Estimated by a model fitted to DFT

Within ML-estimated r2SCAN+rVV10, the Cu2GeTe3(121) [Imm2]/PbSb2O6(11-20) [P-31m] interface (remark: this method failed a lab check: work of separation) is found to have a work of interfacial separation of 0.96 J m⁻².
Within ML-estimated r2SCAN+rVV10, the Ac(110) [Fm-3m]/Ge(111) [Fd-3m] interface (remark: this method failed a lab check: work of separation) is found to have a work of interfacial separation of 2.09 J m⁻².
Within ML-estimated r2SCAN+rVV10, the YIr2(110) [Fd-3m]/Sr(0001) [P63/mmc] interface is found to have a work of interfacial separation of 2.66 J m⁻².
Within ML-estimated r2SCAN+rVV10, the Pt3Si(10-1) [C2/m]/Li(110) [Im-3m] interface is found to have a work of interfacial separation of 2.86 J m⁻².
Within ML-estimated r2SCAN+rVV10, the CuMnAs(100) [P4/nmm]/YH2(111) [Fm-3m] interface is found to have a work of interfacial separation of 2.04 J m⁻².
the NaCl(100) [Fm-3m]/PrOBr(001) [P4/nmm] interface was studied in ML-estimated r2SCAN+rVV10, where its work of interfacial separation equals 0.35 J m⁻².
Within ML-estimated r2SCAN+rVV10, the ZnTe(111)A [F-43m]/Li3P(0001) [P63/mmc] interface is found to have a work of interfacial separation of 1.09 J m⁻².
the LaSn3(111) [Pm-3m]/Al(111) [Fm-3m] interface was studied in ML-estimated r2SCAN+rVV10, where its work of interfacial separation equals 1.36 J m⁻².
Within ML-estimated r2SCAN+rVV10, the Zr(0001) [P63/mmc]/Sr2Nb5O9(001) [P4/mmm] interface is found to have a work of interfacial separation of 2.67 J m⁻².
the Pt(111) [Fm-3m]/As2Te3(001) [C2/m] interface was studied in ML-estimated r2SCAN+rVV10 (remark: this method failed a lab check: work of separation), where its work of interfacial separation equals 2.06 J m⁻².
Within ML-estimated r2SCAN+rVV10, the PaAs(100) [Fm-3m]/BaCu2O2(001) [I41/amd] interface (remark: this method failed a lab check: work of separation) is found to have a work of interfacial separation of 2.31 J m⁻².
Within ML-estimated r2SCAN+rVV10, orthorhombic perovskite-structured NaTaO3(001) with a Hf(0001) overlayer (remark: this method failed a lab check: a work of adhesion's change between two substrates) is found to have a work of separation (WoS) of 2.39 J m⁻².
Within ML-estimated r2SCAN+rVV10, the RbLaS2(10-14) [R-3m]/C(110) [Fd-3m] interface is found to have a work of interfacial separation of 0.86 J m⁻².
Within ML-estimated r2SCAN+rVV10, the NbGa3(101) [I4/mmm]/ZrO2(11-1) [P21/c] interface (remark: this method failed a lab check: work of separation) is found to have a work of interfacial separation of 1 J m⁻².
the NdPt2(100) [Fd-3m]/LiZn(111) [Fd-3m] interface was studied in ML-estimated r2SCAN+rVV10, where its work of interfacial separation equals 2.27 J m⁻².
Cmcm Nb2B3(111) on I4/mmm WSi2(110) was studied in ML-estimated r2SCAN+rVV10, where its work of interfacial separation equals 3.59 J m⁻².
Within ML-estimated r2SCAN+rVV10, P4mm PbTiO3(100) on Pnma LaGaO3(100) is found to have a work of interfacial separation of 1.87 J m⁻².
the TiGe2(010) [Fddd]/Cu3Al(021) [Pmmn] interface was studied in ML-estimated r2SCAN+rVV10, where its work of interfacial separation equals 2.33 J m⁻².
Within ML-estimated r2SCAN+rVV10, Pm-3m Cu3Au(110) on Ibam Ba2ZnSb2(011) (remark: this method failed a lab check: work of separation) is found to have a work of interfacial separation of 1.76 J m⁻².
Fe2P-structured Pd2Si(11−21) with a Co(0001) overlayer was studied in ML-estimated r2SCAN+rVV10 (remark: this method has passed no lab check, and failed one on pairs that react), where its work of separation (WoS) equals 3.41 J m⁻².
Within ML-estimated r2SCAN+rVV10, Pm-3m SrTl(110) on Cmcm ZrSi2(010) is found to have a work of interfacial separation of 1.88 J m⁻².
TiAl-terminated antiperovskite-structured Ti3AlC(111) with a Zr(0001) overlayer was studied in ML-estimated r2SCAN+rVV10 (remark: this method has passed no lab check, and failed one on pairs that react), where its work of separation (WoS) equals 3.82 J m⁻².
the Al(100) [Fm-3m]/TmMg(100) [Pm-3m] interface was studied in ML-estimated r2SCAN+rVV10, where its work of interfacial separation equals 2.48 J m⁻².
Within ML-estimated r2SCAN+rVV10, P63/mmc Zn(0001) on I4/mcm Ir3Si(001) is found to have a work of interfacial separation of 3.81 J m⁻².
the CdP2(100) [Pna21]/BaAu2P4(001) [Fddd] interface was studied in ML-estimated r2SCAN+rVV10, where its work of interfacial separation equals 0.97 J m⁻².
the Nd(0001) [P63/mmc]/Ta2C(0001) [P-3m1] interface was studied in ML-estimated r2SCAN+rVV10, where its work of interfacial separation equals 3.17 J m⁻².
Within ML-estimated r2SCAN+rVV10, the CsF(100) [Fm-3m]/RbSmS2(0001) [R-3m] interface is found to have a work of interfacial separation of 0.23 J m⁻².
the Co2MnSi(110) [Fm-3m]/LaPb3(110) [Pm-3m] interface was studied in ML-estimated r2SCAN+rVV10, where its work of interfacial separation equals 2.08 J m⁻².
the ZrB12(100) [Fm-3m]/YPt2(100) [Fd-3m] interface was studied in ML-estimated r2SCAN+rVV10, where its work of interfacial separation equals 3.76 J m⁻².
Within ML-estimated r2SCAN+rVV10, ζ-Fe2N-structured Mo2C(110) with a NiAl(110) overlayer (remark: this method has passed no lab check, and failed one on pairs that react) is found to have a work of separation (WoS) of 3.4 J m⁻².
Within ML-estimated r2SCAN+rVV10, the NdPt2(110) [Fd-3m]/La2Hf2O7(110) [Fd-3m] interface (remark: this method failed a lab check: work of separation) is found to have a work of interfacial separation of 1.33 J m⁻².
Pbcn V2C(111) on P6/mmm CoSn(10-10) was studied in ML-estimated r2SCAN+rVV10, where its work of interfacial separation equals 3.69 J m⁻².